ML-r2SCAN predicts that Pd₂HfO₅ (Imm2, no. 44) has a first moment of the normalized phonon density of states of 350 cm⁻¹.